Rough figures, taken from calculations and perturbed at random

With approximate DFT-HSE06, we obtain for the complex formed by In incorporated on the Hf sublattice and Ti incorporated on the Hf sublattice (InHf–TiHf) in monoclinic HfO2 (P2_1/c) a (3-/2-) CTL above the VBM of 5.27 eV.